Estimated by a model fitted to DFT

At the ML-estimated HSE level, the (As_{C} + S_{Si}) complex in 4H-silicon carbide in P63mc shows a binding energy of the complex for As_{C}^+ + S_{Si}^0 + e⁻ → (As_{C}-S_{Si})^0 (positive means attraction) of 1.12 eV.